erbium oxysulfide(0001) slab (P-3m1), from the bulk band edges / ML-HSE (remark: 4f levels left out) / VBM depth below vacuum 6.0 eV
In2Mg2SrBa2(10-11) slab (R-3m) / ML-r²SCAN / surface energy γ 0.5 J/m^2
TiO2-terminated BaTiO3 (001) (cubic perovskite structure) covered by Co (0001) / ML-r2SCAN+rVV10 with HSE06 band edges / n-type Schottky barrier height 0.1 eV
ordered K0.25Na0.75AlSi (Pc) / ML-r²SCAN / static k value 22
NbBaRbS4 (P2_1/m) / ML-r2SCAN+rVV10 / mh* 1.5 m₀
Bi2Ca(100) slab (Pm-3m) / ML-r2SCAN+rVV10 / surface energy γ 0.6 J/m^2
Pd3Ca2O8 (C2/m) / ML-r²SCAN / estimated band gap 1.4 eV
MnCaCsCl6 (C2/c) / ML-r2SCAN+U+rVV10 / electron band mass 12 m₀
Ni(111) on InTaO4(−111) (wolframite structure) / ML-r2SCAN+rVV10 with HSE06 band edges / n-type Schottky barrier height 2.1 eV
Sr6ZnHfB6O18 (R-3) / ML-HSE / estimated band gap 6.4 eV
SiSe2 (P21/c), Cl on Se's site / ML-DD-RSH-CAM (remark: further charges may be stable) / ε(0/+) − Ev 2.3 eV
Al3Ga2Ag3Sn2As2 (Cmme) / ML-r²SCAN / resistivity ρ at 300 K 29 uOhm cm